{"formula": "CaPd₄Sn₄", "sg": "I4/m", "xc": "ML-r2SCAN", "unscreened plasma energy of free electrons [eV]": 3.0}
{"formula": "Pd3GaTe8", "sg": "C2/m", "xc": "ML-r2SCAN+rVV10", "unscreened plasma energy of free electrons [eV]": 4.1}
{"formula": "SiAgP₂", "sg": "P2₁/m", "xc": "ML-r2SCAN", "unscreened plasma energy of free electrons [eV]": 3.5}
{"formula": "YCu₃Sb₄S₁₂", "sg": "Im3̄", "xc": "ML-r2SCAN+U", "unscreened plasma energy of free electrons [eV]": 1.6}
{"formula": "La₁₆MgTa₄Al₉Pd₂", "sg": "C2/m", "xc": "ML-r2SCAN", "unscreened plasma energy of free electrons [eV]": 1.7}
{"formula": "Ba4SrGa5Sn", "sg": "P-6m2", "xc": "ML-r2SCAN", "unscreened plasma energy of free electrons [eV]": 2.3}
{"formula": "ScZrTe3", "sg": "P6422", "xc": "ML-r2SCAN+rVV10", "unscreened plasma energy of free electrons [eV]": 2.1}
{"formula": "Ba₃MnGe₃TeIr₄", "sg": "P4/mmm", "xc": "ML-r2SCAN", "unscreened plasma energy of free electrons [eV]": 2.3}
{"formula": "Ba₂MgZn₃O₄", "sg": "P4̄m2", "xc": "ML-r2SCAN", "unscreened plasma energy of free electrons [eV]": 2.9}
{"formula": "Y3Pt2Au", "sg": "P4/mmm", "xc": "ML-r2SCAN", "unscreened plasma energy of free electrons [eV]": 5.9}
{"formula": "Y₂La", "sg": "Fm3̄m", "xc": "ML-r2SCAN", "unscreened plasma energy of free electrons [eV]": 3.1}
{"formula": "Mg2Co2P", "sg": "P4/mbm", "xc": "ML-r2SCAN", "unscreened plasma energy of free electrons [eV]": 2.4}
{"formula": "SnCo₂Al₉", "sg": "P6/mmm", "xc": "ML-r2SCAN", "unscreened plasma energy of free electrons [eV]": 4.3}
{"formula": "W3BC2", "sg": "P-6m2", "xc": "ML-r2SCAN", "unscreened plasma energy of free electrons [eV]": 4.8}
{"formula": "Ta₅Ti₃V₂Si₇", "sg": "C2/m", "xc": "ML-r2SCAN", "unscreened plasma energy of free electrons [eV]": 2.6}
{"formula": "AgPt₃Ga₂", "sg": "Pm", "xc": "ML-r2SCAN", "unscreened plasma energy of free electrons [eV]": 6.0}